Machine-learning estimates, not calculations

Formula, System, Method, Binding energy of the complex for Fermi level at the host's own trapped hole's level (energy released on pairing) [eV]
m-HfO2, boron substituting for hafnium complexed with scandium substituting for hafnium, ML-HSE, 0.79